ML-r2SCAN+rVV10 gives a-AlWHfOx (Al:W:Hf = 67:21:12) (remark: a learned potential made the glass) a Young's modulus of 111 GPa.